As10Se58Te32 glass; ML-HSE06 (remark: a learned potential made the glass); predicted E_gap (excl. tail states): 1.6 eV
Ca3PbS4 (#221), temperature: 300; ML-r2SCAN+rVV10; isotopically pure average lattice thermal conductivity at 300 K (r2SCAN, BTE): 5 W/(m K)
LiP2S6Sn (#13); ML-HSE06+D3; predicted band-gap energy: 0.5 eV
CRu2Ta4 (#227); ML-r2SCAN, quasi-harmonic to first order; mean linear thermal expansion coefficient at 300 K from r2SCAN: 6 10⁻⁶/K
Ge4Sb47Te49 glass; ML-r2SCAN+rVV10 (remark: a learned potential made the glass); per-atom formation energy: 0.0 eV atom⁻¹
CdCu8In7S15F (Cm), (20-1) surface; ML-r2SCAN; surface energy per unit area: 0.5 J m⁻²
FeIr3O6 (#9); ML-HSE06; predicted band-gap energy: 1.4 eV
(010)-oriented Ca2O6SbYb surface (#14), from the bulk band edges; ML-r2SCAN; valence band maximum below the vacuum level: 6.2 eV
CuGe2S8Ta2 (#15); ML-r2SCAN; modulus of rigidity (G): 18 GPa
digallium pentatelluride (#87), Ga and Te on each other's sites, charge: 0; ML-r2SCAN+rVV10; energy cost of swapping two nearby atoms: 2.6 eV
Zr0.81Ta0.19O2.095 glass; ML-r2SCAN+rVV10 (remark: a learned potential made the glass); per-atom formation energy: -3.5 eV atom⁻¹
Hf2RuTl2 (#139), Ru and Hf on each other's sites, charge: 0; ML-r2SCAN; energy cost of swapping two nearby atoms: 2.4 eV